Calculated results with some random noise added

Crystal  Case  Theory  Remark  Result
monoclinic Ga2O3  Be substitutional on Ga paired with a Zr substitutional on Ga  approximate HSE  -  (+1/0) defect level above the top of the valence band 1.37 eV
cubic In2O3  Si substitutional on In paired with a Zn substitutional on In  approximate HSE  the host may rearrange around Si_In–Zn_In(+2)  (+2/+1) defect level above the top of the valence band 1.07 eV